# Estimates from a network trained on simulations for real and hypothetical materials (not simulated directly)

With ML-r2SCAN, we obtain for Ga5Pd2 (space group C2/c, No. 15) a plasma energy of 4.8 eV.